Provenance: each value below was estimated by a machine-learned model emulating the named method, and none was calculated or measured. Some random noise has been added.

Result for a defect pair in rutile GeO2 with vanadium at an interstitial site next to the Pt_Ge substitutional defect, ML-HSE06 level, pair dissociation energy (energy needed to split the neutral pair into isolated neutral defects): 2.6 eV.
ML-HSE06 binding energy (cost of moving the two defects far apart, all species neutral) for a pair of adjacent defects in SiGe (F-43m) comprising the B interstitial and one W atom in an interstitial position: about 1.6 eV.
For a system consisting of a single vanadium interstitial at the interface of Mo (bcc) on Si(110) (remark: an idealized interface), the ML-r2SCAN segregation energy is -2.63 eV.
For Ti-ended TiB2(0001) (aluminium diboride structure) covered first with Cl at 6.3 atoms per nm² and then with TiN(001) (remark: this method has passed no lab check, and failed one on pairs that react), the relaxed separation work expected from ML-r2SCAN+rVV10 is 0.4 J/m².
For N on the Ge sublattice in the first coordination shell of a single vanadium atom replacing Ge in SiGe, ordered as zinc blende (the real alloy is random), the ML-HSE06 defect binding energy (pair and separate parts all uncharged, positive means bound) is 1.3 eV.
What does ML-HSE06 give for the attachment energy (one extra neutral interstitial joining a neutral cluster, positive if bound) of C at an interstitial site held at a single NV defect in germanium? 3.6 eV.
The ML-r2SCAN work of separation (relaxed separated slabs minus the joined interface, per unit area, with the impurity on its preferred side) for the Rh(111)-on-SrHfO3(001) (orthorhombic perovskite structure) interface carrying a sheet density of 7.4e14 F atoms per cm² (remark: not checked against measurements) is 1.97 J/m².
In the case of O on the S sublattice and one F atom in an interstitial position in adjacent positions in the bulk 2H-WS2 lattice, the binding energy (separated minus paired, all defects neutral) from ML-HSE06 is 0.8 eV.
The table lists the ML-HSE06 pair binding energy (neutral charge states, negative if unbound) for substitutional La in the first coordination shell of vanadium occupying one Ge site in germanium as about 2.47 eV.
The short answer is that the ML-HSE06 neutral-state binding energy for Sc at an interstitial site with Pd at an interstitial site as its nearest neighbour in ZnTe is 1.2 eV.
The ML-HSE06 prediction for the pair stabilization energy (energy saved by combining two neutral defects into a neutral complex) of a defect pair in ZrSiO4 (I41/amd) with a single Li atom replacing Zr next to substitutional B on the Zr site is about 1.66 eV.
Within ML-HSE06, the defect binding energy (pair and separate parts all uncharged, positive means bound) for an added Cr atom on top of the layer immediately neighbouring a single S adatom in monolayer MoS2 comes to 3.23 eV.
ML-HSE06 predicts the neutral-pair binding energy for the nearest-neighbour pair of one Li atom in an interstitial position and an extra Nb atom between lattice sites in silicon to be about 0.63 eV.
With exchange and correlation described by ML-HSE06, the pairwise binding energy for the first-neighbour pair formed by the S-on-Ge substitution and one Ru atom in an interstitial position in SiGe (F-43m) (remark: all defects neutral) is about 1.7 eV.
